Estimated by a model fitted to DFT

{"formula": "I4/mmm MoSi2(001) on I-42d AgGaS2(103)", "xc": "estimated r2SCAN+rVV10", "remark": "this method failed a lab check: work of separation", "work of separation W_sep [J/m^2]": 1.54}